cesium thallium iron oxide (Cs2TlFeO4) in I-4 by ML-r²SCAN (remark: without LO-TO splitting) → highest zone-center phonon frequency 653 cm⁻¹
HgZnAs<sub>2</sub> in P4<sub>2</sub>/m, Co<sub>Hg</sub> center by an ML model of the study of a defect (r2SCAN+rVV10, against HSE06's band edges) (remark: further charges may be stable) → defect's formation energy in mid-gap, under the growth that favours it 1.48 eV